Calculated results with some random noise added

Crystal & Space group & Case & Theory & Remark & Result \\
\hline
hexagonal GaN & - & carbon at a nitrogen site paired with a lithium atom at an interstitial site & approximate HSE06 & - & binding energy (positive if they attract) (between neutral defects) 2.76 eV \\
β-Ga2O3 & - & complex of carbon at an oxygen site and a hydrogen interstitial & approximate HSE06 & C_O–H_i(+5) may not be converged; the host may rearrange around C_O–H_i(+5) & binding energy (positive if they attract) (C_O(+4) + H_i(+1) → C_O–H_i(+5)) -1.52 eV \\
4H-SiC & - & C on Si's site next to interstitial N & approximate HSE06 & C_Si–N_i(-1) can rearrange into a lower defect; C_Si–N_i can rearrange into a lower defect; N_i can rearrange into a lower defect & binding energy (positive if they attract) (C_Si(0) + N_i(-1) → C_Si–N_i(-1)) 1.74 eV \\
diamond cubic Si & Fd-3m & complex of Al on the Si site and an As_Si substitution & approximate HSE06 & - & association energy for Al_Si(-1) + As_Si(+1) → Al_Si–As_Si(0) 1.01 eV \\